Machine-learning estimates, not calculations

## polar orthorhombic HfO2, V_Hf-O_i pair
surrogate HSE06 results
remark: shallow levels aren't counted
charge transition level (-2/-4) below the conduction band minimum: 3.77 eV

## 4H-SiC, complex of one Se atom in place of a host Si atom and As substituting for Si at nearest-neighbour separation
ML-HSE06 results
remark: shallow levels aren't counted
transition level below conduction band (+1/0): 0.1 eV

## wurtzite AlN (P63mc), In_Al-Na_Al pair
ML-HSE06 results
remark: shallow levels aren't counted
ε(+1/0) measured down from the conduction band edge: 5.17 eV